Estimates, from a fitted model

Under ambient conditions, SiAlTe$_{3}$ has an ML-estimated band gap of 1.5 eV.